non-crystalline As62S38 by ML-HSE (remark: a learned potential made the glass) -> predicted gap without tail states 2.2 eV